About these data: all values are estimated by a machine-learned model of the named method and are neither calculated nor measured. Some random noise has been added.

Here the pair stabilization energy (energy saved by combining two neutral defects into a neutral complex) for a defect pair in Ge (Fd-3m) with the Sn_Ge substitutional defect next to a single H atom replacing Ge is given by surrogate HSE06 as 0.41 eV.
Within surrogate HSE06, the neutral-pair binding energy for a complex of F on the O sublattice and Mo substituting for Al at nearest-neighbour separation in α-Al2O3 comes to 0.88 eV.
The value we adopt for the surrogate HSE06 pair binding strength (energy by which the neutral pair lies below its separate neutral constituents) of the Cu-on-Si substitution with one W atom in an interstitial position as its nearest neighbour in silicon is 1.8 eV.
The predicted neutral-pair binding energy for Mn on a host lattice site paired with a single Mg atom replacing Ge at nearest-neighbour distance in Ge, using surrogate HSE06, is 0.4 eV.
We report the surrogate r2SCAN bulk-to-interface transfer energy (dopant energy at the best interface site minus that in the semiconductor) for one Sn atom in place of a host Si atom at the interface that Si(110) forms with EuSi2 (remark: an idealized interface) as -1.1 eV.
Result for La2O3 (P-3m1) with the O vacancy sitting right next to the Sb-on-O substitution (remark: all defects neutral), surrogate HSE06 level, binding energy: 3.8 eV.
The value we adopt for the surrogate r2SCAN segregation energy (energy change on moving the dopant from inside the semiconductor to its most stable interface site) of the amorphous Hf0.7Ga0.3O1.85/SiGe3(001) interface with Cl at an interstitial site (remark: an idealized interface; a learned potential made the glass) is about -3.2 eV.
